| Crystal | Symmetry | Case | Theory | Remark | Result |
|---|---|---|---|---|---|
| Fd-3m C(110) on I4mm Pb2ZrTiO6(110) [perovskite (100)] | - | - | ML-r2SCAN+rVV10 with HSE06 band edges | - | valence offset (film less substrate) 0.56 eV |
| C9H14O5(1 0 1) | P21 | from the bulk band edges | ML-r²SCAN | - | ionization potential 6.34 eV |
| YAu2Al3 | C2/m | (11-3) surface | an ML model of the study of adsorption in HSE06 (starting from r2SCAN's structures) | - | adsorption energy of H by HSE06 -0.48 eV |
| glassy Ga–As–Se (34 at.% Ga, 15 at.% As and 51 at.% Se) | - | - | ML-r2SCAN+rVV10 | a learned potential made the glass | Young's modulus 35.6 GPa |